Estimates for ideal, clean interfaces

ML-predicted r2SCAN+rVV10 run on hexagonal Hf (0001) on bcc W (110) finished: interfacial work of separation = 5.04 J/m2